Neural-network predictions for real and hypothetical materials (not first-principles results)

With ML-r²SCAN+U, we obtain for orthorhombic PuZr(SeO3)2 [Cmc21, No. 36] (300 K) a κ_L at 100 nm grain size of 1.79 W m⁻¹ K⁻¹.
Calculations on orthorhombic Si2Bi3 [Pnma, No. 62] (300 K) with ML-r²SCAN+rVV10 yield a κ_L at 100 nm grain size of 1.26 W m⁻¹ K⁻¹.
With ML-r²SCAN+rVV10, we obtain for Sr4ZrSe6 [I-4] (at 300 K) a κ_L at 100 nm grain size of 0.82 W m⁻¹ K⁻¹.
With ML-DFT-r2SCAN, we obtain for tetragonal Hf2CaNi4Bi2Cu2 [I-42m, No. 121] (300 K) a κ_L at 100 nm grain size of 2.65 W m⁻¹ K⁻¹.